Estimated by a model fitted to DFT

ML-predicted HSE06 gives a Zn self-interstitial neighboring a Zn self-interstitial in wurtzite zinc(II) oxide a binding energy (isolated defects minus complex) for Znᵢ²⁺ + Znᵢ²⁺ + 2 e⁻ → (Znᵢ–Znᵢ)²⁺ of -0.53 eV.
estimated HSE06 predicts that a Ga-on-Zn antisite defect neighboring Zr incorporated on the Zn sublattice in IGZO (P2/m) (modeled as an ordered alloy) has a binding energy (isolated defects minus complex) for Ga_Zn¹⁺ + Zr_Zn²⁺ → (Ga_Zn–Zr_Zn)³⁺ of -0.61 eV.
surrogate HSE06 predicts that Mn on Al's site next to Sc on Al's site in wurtzite AlN (P63mc) has a binding energy (isolated defects minus complex) for Mn_Al¹⁺ + Sc_Al⁰ → (Mn_Al–Sc_Al)¹⁺ of 0.1 eV.
estimated HSE06 predicts that interstitial Cu next to interstitial F in diamond cubic Si (Fd-3m) has a binding energy (isolated defects minus complex) for Cuᵢ¹⁺ + Fᵢ¹⁻ → (Cuᵢ–Fᵢ)⁰ of 0.86 eV.
surrogate HSE06 predicts that Al incorporated on the Hf sublattice neighboring a missing Hf atom in o-hafnium dioxide (Pca2₁) has a binding energy (isolated defects minus complex) for neutral pair from neutral constituents of 1.16 eV.
surrogate HSE06 predicts that Sr on Ga's site next to interstitial F in wurtzite GaN (P63mc) has a binding energy (isolated defects minus complex) for Sr_Ga¹⁻ + Fᵢ¹⁻ → (Sr_Ga–Fᵢ)²⁻ of 0.31 eV.
ML-HSE06 predicts that Be on Al's site next to a vacancy of Al in α-Al2O3 (R-3c) has a binding energy (isolated defects minus complex) for Be_Al¹⁺ + V_Al¹⁺ → (Be_Al–V_Al)²⁺ of 0.93 eV.
surrogate HSE06 gives Hf incorporated on the Ga sublattice neighboring La incorporated on the Ga sublattice in monoclinic gallia a binding energy (isolated defects minus complex) for Hf_Ga¹⁺ + La_Ga¹⁺ → (Hf_Ga–La_Ga)²⁺ of -0.13 eV.
surrogate HSE06 predicts that Sr on Zr's site next to Zr on O's site in monoclinic ZrO2 (P21/c) has a binding energy (isolated defects minus complex) for Sr_Zr²⁻ + Zr_O⁶⁺ → (Sr_Zr–Zr_O)⁴⁺ of 3.18 eV.
estimated HSE06 gives C incorporated on the S sublattice neighboring Si incorporated on the Mo sublattice in molybdenite (molybdenum(IV) sulfide) (P6₃/mmc) a binding energy (isolated defects minus complex) for C_S¹⁻ + Si_Mo¹⁻ → (C_S–Si_Mo)²⁻ of 0.49 eV.
ML-predicted HSE06 gives F incorporated on the Si sublattice neighboring a Si-on-C antisite defect in 4H-silicon carbide (P6₃mc) a binding energy (isolated defects minus complex) for neutral pair from neutral constituents of 2.73 eV.